Surrogate-model predictions

According to ML-estimated HSE06, Cu on Ga's site next to Zn on Ga's site in wurtzite GaN in P63mc (remark: shallow levels aren't counted) has a (2-/3-) thermodynamic transition level above the valence band edge of 2.4 eV.